Values estimated by a neural network (not first-principles results):

With ML-r2SCAN+rVV10, we obtain for the monoclinic SrNb$_2$O$_6$(101)/cubic HfPdSn(110) interface (remark: this method failed a lab check) an ideal work of separation of 1.67 J m-2.

With ML-r2SCAN+rVV10, we obtain for the monoclinic HfO$_2$(111)/pyrochlore-type La$_2$Zr$_2$O$_7$(110) interface (remark: this method failed a lab check) an ideal work of separation of 1.40 J m-2.

With ML-r2SCAN+rVV10, we obtain for P21/c MoO2(010) on I4/mmm Ba2ZrO4(001) (remark: this method failed a lab check) an ideal work of separation of 0.49 J m-2.

Calculations on the cubic VH$_2$(111)/chalcopyrite AgAlTe$_2$(110) interface with ML-r2SCAN+rVV10 (remark: this method failed a lab check) yield an ideal work of separation of 0.63 J m-2.

With ML-r2SCAN+rVV10, we obtain for the TiO$_2$(110) (P4$_2$/mnm)/monoclinic NbTe$_2$(20$\bar{1}$) interface (remark: this method failed a lab check) an ideal work of separation of 0.30 J m-2.

With ML-r2SCAN+rVV10, we obtain for the orthorhombic Zn$_2$SnO$_4$(100) [spinel (110)]/C11b TaNi$_2$(112) interface (remark: this method failed a lab check) an ideal work of separation of 3.38 J m-2.

Calculations on Pbam Bi2Al4O9(100) on I-42d AgAlS2(101) with ML-r2SCAN+rVV10 (remark: this method failed a lab check) yield an ideal work of separation of 0.79 J m-2.

Calculations on the hexagonal close-packed Lu(10$\bar{1}$0)/cubic SrTiO$_3$(100) interface with ML-r2SCAN+rVV10 (remark: this method failed a lab check) yield an ideal work of separation of 3.09 J m-2.

With ML-r2SCAN+rVV10, we obtain for P31c Si3N4(10-10) on C2/c MgGeO3(11-1) (remark: this method failed a lab check) an ideal work of separation of 2.40 J m-2.

With ML-r2SCAN+rVV10, we obtain for the monoclinic LuNbO$_4$(010)/hexagonal ZnO(0001)A interface (remark: this method failed a lab check) an ideal work of separation of 1.77 J m-2.

Calculations on the monoclinic Y$_2$GeO$_5$(10$\bar{1}$)/cubic perovskite RbCaF$_3$(100) interface with ML-r2SCAN+rVV10 (remark: this method failed a lab check) yield an ideal work of separation of 1.00 J m-2.

Calculations on the rhombohedral perovskite LaCuO$_3$(11$\bar{2}$0)/cubic CdS(111)A interface with ML-r2SCAN+rVV10 (remark: this method failed a lab check) yield an ideal work of separation of 1.09 J m-2.